Estimated by a model fitted to DFT

zinc germanium nitride (010) [Pna2₁] covered by yttrium dodecaboride (100) [Fm-3m]
functional: ML-r2SCAN+rVV10
remark: this method failed a lab check: work of separation
work of separation (WoS): 3.52 J/m2